Estimated by a model fitted to DFT

formula, theory, work of separation W_sep [J m⁻²]
hexagonal WB2(10-12) grown on orthorhombic CuSe2(001), ML-predicted r2SCAN+rVV10, 2.51
Cc Ga2Se3(010) on R-3c LaAlO3(10-14), ML-predicted r2SCAN+rVV10, 0.84